Estimates, from a fitted model

# ML-estimated dielectric constant
MgH$_{24}$S$_{12}$Cl$_2$ | 6.0
Bi$_4$Rb$_6$O$_9$ (P$\bar{1}$) | 10.5
In$_5$Na$_6$Sb$_4$As$_3$ | 20.5
NbZrDyO$_6$ (Pnma) | 27.2
AlTmO3 | 15.5
Te2Si2H2SO11 | 8.7
CrCd$_3$Te$_2$O$_4$ | 16.7
Pb$_{0.71}$Sn$_{0.29}$Te | 453